ML-r2SCAN with HSE06 band edges gives C on O's site in Rb2K2Sb2O5 (space group Cm) (in the growth that favours it most) (remark: further charges may be stable) a formation energy (charge +2, Fermi level at VBM) of 2.23 eV.
ML-DFT-r2SCAN gives Y2Mg8Zn5Co7Au2 (space group P4/mcc, no. 124) a reflectivity for light of wavelength 450 nm of 56.0 %.
ML-r2SCAN+rVV10 with HSE06 band edges gives BaMg2As2(0001) [P-3m1]/Si(100) [Fd-3m], coincidence cell 2 a ΔEc (BaMg2As2 relative to Si) of 0.00 eV.
ML-DFT-r2SCAN predicts that Ni3Ge2 (space group P4/mbm, no. 127) has a slope of ln(magnetic moment) vs. ln(volume) of 5.15.
ML-DFT-r2SCAN predicts that Ca2LaY9Cr6Cu3 (space group Cmcm, no. 63) has a resistivity scaling figure of merit ρλ for the best axis of 26.7 ×10⁻¹⁶ Ω m².
ML-DFT-r2SCAN predicts that Zr8IrPt7 (space group P4/nmm, no. 129) has a hyperbolic bandwidth of 0.000 eV.
ML-DFT-r2SCAN predicts that Cu2B3Si4 (space group Cmce, no. 64) has a reflectivity for light of wavelength 450 nm of 48.7 %.
ML-r2SCAN+rVV10 shifted to the HSE06 gap gives C4H14CaN2O6V2 (space group C2/c, no. 15) a photovoltaic efficiency limit of a 0.5 μm film from direct optical transitions of 0.0 %.
ML-r2SCAN+rVV10 predicts that CsRbSr2Bi2 (space group P4mm, no. 99) has a predicted electronic band gap Eg with SOC included of 0.74 eV.
ML-DFT-r2SCAN gives CuAu5Ga6 (space group Immm, no. 71) an imaginary dielectric function ε2 (interband only) at 0.75 eV of 65.
ML-r2SCAN+rVV10 gives ZnInAlSe4 (space group I-4, no. 82) a speed of sound (transverse waves) of 2.18 km s⁻¹.
ML-DFT-r2SCAN predicts that SrAuZn (space group C2/m, no. 12) has a reflectance at the dip of 55.3 %.